ML-r²SCAN with HSE06 band edges gives Ag-site Sr in thulium silver selenide TmAgSe2 in P2_12_12_1 (remark: further charges may be stable; 4f levels left out) a (+/0) level relative to the valence band maximum of 2.02 eV. ML-r2SCAN gives the neutral Sr vacancy in strontium palladium silicide SrPdSi3 in I4mm (Sr-rich growth conditions) an E_f of 3.57 eV. ML-r²SCAN+rVV10 gives a (21-30) slab of Sc-Ti-Rh compound ScTiRh in P6_3/mmc a work function Φ of 3.73 eV. ML-r²SCAN+rVV10 gives a Mo(100) contact to antimonene monolayer an unrelaxed W_sep of 4.33 J/m^2. ML-r2SCAN predicts that the barium lanthanum silver fluoride BaLa3Ag3F14 in P2_1/c has an E_form of -3.48 eV atom⁻¹. ML-r2SCAN gives Cs(HF)(H2NO4) in Pbca an effective mass of a hole (m*_h) of 28.1 m₀. ML-r²SCAN+U and HSE06 predicts that Y2ScPO6 in P2_1/c has a static k value of 18.6. ML-r²SCAN+rVV10 predicts that La6Sn2GeTe3 in P-3m1 has a ħω_p of 1.25 eV. ML-r²SCAN+U predicts that the tungsten nitride W17N24 in R-3 has a predicted band-gap energy of 0.00 eV. ML-HSE06 gives Li2AlFeTe2O2 in Cm a predicted band-gap energy of 1.27 eV. ML-r²SCAN+rVV10 predicts that a-Zn–In–Sn–Ge–O (30.1 at.% Zn, 5.3 at.% In, 4.9 at.% Sn, 4 at.% Ge and 55.8 at.% O) (remark: a learned potential made the glass) has an elastic modulus (E) of 99 GPa. ML-r2SCAN gives the zirconium aluminum oxide Zr3AlO in P4/nmm a resistivity ρ at 300 K of 48 micro-ohm cm. ML-r2SCAN gives a (010) slab of Al8Zn3BN24 in Pmm2 a surface energy γ of 0.74 J/m^2. ML-r2SCAN predicts that the barium yttrium gallium oxide Ba6Y2Ga4O15 in Cc (remark: without LO-TO splitting) has a maximum zone-center phonon frequency (no LO-TO splitting) of 749 1/cm. ML-r²SCAN with HSE06's shift gives a-Si–Mg–B–O (19.1 at.% Si, 14 at.% Mg, 5.8 at.% B and 61 at.% O) (remark: a learned potential made the glass; this method failed a lab check) a predicted Tauc bandgap E_g of 6.31 eV. ML-r2SCAN gives the magnesium mercury telluride MgHgTe3 in R3m a predicted band-gap energy of 0.09 eV.